Properties predicted by machine learning

We ran ML-r²SCAN+rVV10 on the (011) face of SiC$_{6}$Bi$_{2}$H$_{18}$F$_{4}$ (space group P2$_{1}$/c) and found that its surface energy is 0.14 J/m2. When ZnIn2F4 (space group R3) is calculated with ML-r²SCAN, the mean electron effective mass is 0.63 m_e. When monoclinic TiS$_{3}$(001) on monoclinic MgWO$_{4}$(110) is calculated with ML-r²SCAN+rVV10 with HSE06 band edges, the valence offset (film less substrate) is 2.67 eV. We ran ML-r²SCAN+rVV10 on Ca2Sc2Sn2O (space group I4/mmm) and found that its formation energy is -1.58 eV/atom.